Approximate values from a learned model for materials that may not exist:

crystal & method & remark & Schottky barrier height for electrons [eV] \\
\hline
Sb (011̄2)–1L-BiOBr interface & ML-r²SCAN+rVV10 with HSE06 band edges & this method failed a lab check & -0.29 \\
monolayer ZrSe2 on Ca2N & ML-r²SCAN+rVV10 with HSE06 band edges & this method failed a lab check & 0.14 \\
Ga (010)–1L-PtSe₂ interface & ML-r²SCAN+rVV10 with HSE06 band edges & this method failed a lab check & 0.89 \\
Pd (111)–1L-WSi₂N₄ interface & ML-r²SCAN+rVV10 with HSE06 band edges & this method failed a lab check & 1.34 \\
Ti₃C₂Cl₂–1L-phosphorene interface & ML-r²SCAN+rVV10 with HSE06 band edges & this method failed a lab check & 0.72 \\
VN (100)–1L-PtTe₂ interface & ML-r²SCAN+rVV10 with HSE06 band edges & this method failed a lab check & 0.51 \\
Al (111)–1L-BiOCl interface & ML-r²SCAN+rVV10 with HSE06 band edges & this method failed a lab check & -0.27 \\
ZrC (100)–1L-GeSe interface & ML-r²SCAN+rVV10 with HSE06 band edges & this method failed a lab check & 1.08 \\